Estimates for ideal, clean interfaces

1. cubic HfC(100)/cubic MgAg(111) stack: estimated r²SCAN+rVV10 work of interfacial separation 1.87 J/m2
2. hexagonal Hf(0001)/cubic LaTe(100) stack: estimated r²SCAN+rVV10 work of interfacial separation 1.78 J/m2
3. cubic BaO(100)/rhombohedral Ba2NF(10-14) stack: estimated r²SCAN+rVV10 work of interfacial separation 1.05 J/m2
4. tetragonal K2PdCl4(100)/orthorhombic BaH2(001) stack: estimated r²SCAN+rVV10 work of interfacial separation 0.5 J/m2
5. hexagonal TaB2(10-12)/cubic ZnTe(110) stack: estimated r²SCAN+rVV10 (remark: this method failed a lab check: work of separation) work of interfacial separation 1.54 J/m2
6. trigonal Ta2N(10-10)/monoclinic Ni3Sn4(100) stack: estimated r²SCAN+rVV10 work of interfacial separation 3.5 J/m2
7. C2/m CuAl(10-1) on I4/mcm Co2B(101): estimated r²SCAN+rVV10 work of interfacial separation 4.04 J/m2
8. Cmcm ZrSi(001) on Fd-3m Si(100): estimated r²SCAN+rVV10 (remark: this method failed a lab check: work of separation) work of interfacial separation 2.19 J/m2
9. tetragonal LuVO4(100)/orthorhombic CsS(011) stack: estimated r²SCAN+rVV10 work of interfacial separation 0.36 J/m2
10. Fm-3m ThN(100) on C2221 Y3TaO7(100): estimated r²SCAN+rVV10 (remark: this method failed a lab check: work of separation) work of interfacial separation 1.65 J/m2
11. rhombohedral Pt3Te4(0001)/orthorhombic MgGeN2(100) stack: estimated r²SCAN+rVV10 (remark: this method failed a lab check: work of separation) work of interfacial separation 0.71 J/m2
12. tetragonal NbPd3(112)/orthorhombic CaTiO3(001) stack: estimated r²SCAN+rVV10 (remark: this method failed a lab check: work of separation) work of interfacial separation 1.85 J/m2
13. hexagonal Pd2Ge(10-10)/cubic ScNi2(100) stack: estimated r²SCAN+rVV10 work of interfacial separation 3.86 J/m2
14. Pnnm FeAs2(101) on I4/mmm Ba2SnO4(001): estimated r²SCAN+rVV10 work of interfacial separation 0.74 J/m2
15. cubic KF(100)/rhombohedral IrF3(10-14) stack: estimated r²SCAN+rVV10 work of interfacial separation 1.39 J/m2
16. Fm-3m Au(110) on Cmcm YSi(010): estimated r²SCAN+rVV10 work of interfacial separation 3.14 J/m2
17. SiO2(110) (I-42d)/orthorhombic SiS2(110) stack: estimated r²SCAN+rVV10 work of interfacial separation 0.36 J/m2
18. Sn-ended Ti2SnC(0001)–Al(001) interface: estimated r²SCAN+rVV10 (remark: this method has passed no lab check, and failed one on pairs that react) work of separation (WoS) 1.81 J/m2
19. tetragonal MoSi2(001)/hexagonal GaN(10-10) stack: estimated r²SCAN+rVV10 (remark: this method failed a lab check: work of separation) work of interfacial separation 2.79 J/m2
20. monoclinic Ca3WO6(010)/tetragonal Cu2ZnGeSe4(001) stack: estimated r²SCAN+rVV10 work of interfacial separation 0.78 J/m2
21. tetragonal TaO2(101)/orthorhombic PtGe(001) stack: estimated r²SCAN+rVV10 work of interfacial separation 1.54 J/m2
22. cubic LaMg2(111)/monoclinic Co2Al9(101) stack: estimated r²SCAN+rVV10 work of interfacial separation 2.8 J/m2
23. tetragonal IrO2(110)/cubic YPt3(100) stack: estimated r²SCAN+rVV10 work of interfacial separation 3.48 J/m2
24. rhombohedral B13C2(01-12)/rhombohedral La4Ti3O12(10-14) stack: estimated r²SCAN+rVV10 (remark: this method failed a lab check: work of separation) work of interfacial separation 1.75 J/m2